Machine-learning estimates for real and hypothetical materials

[ML-r2SCAN+rVV10] LaCeN2I(100) slab (No. 8): ionization energy = 5.4 eV
[ML-DFT-r2SCAN] CsSbTeO6(100) slab (No. 74): ionization energy = 5.8 eV
[ML-r2SCAN+rVV10] SrZn2P2(103) slab (No. 139): ionization energy = 3.8 eV
[ML-DFT-r2SCAN] RaAg2S2(101) slab (No. 141): ionization energy = 4.6 eV
[ML-r2SCAN+rVV10] Zn2SiTe4(101) slab (No. 121): ionization energy = 5.5 eV
[ML-r2SCAN+rVV10] Cd2Nb2O7 (Cmc21), (010) surface: ionization energy = 7.1 eV
[ML-r2SCAN+rVV10] Nd2Sc3TlAs2Se7(11-1) slab (No. 14) (remark: 4f levels left out): ionization energy = 4.9 eV
[ML-r2SCAN+rVV10] Zr2Se7(10-10) slab (No. 174): ionization energy = 5.3 eV
[ML-r2SCAN+rVV10] Nb2Pd3S8(201) slab (No. 55): ionization energy = 5.7 eV
[ML-DFT-r2SCAN] Na3LiMoO5(01-1) slab (No. 2): ionization energy = 4.7 eV
[ML-DFT-r2SCAN] Ge2SiP3(20-1) slab (No. 12): ionization energy = 5.5 eV
[ML-r2SCAN+rVV10] P4Se3 (Pnma), (010) surface: ionization energy = 5.9 eV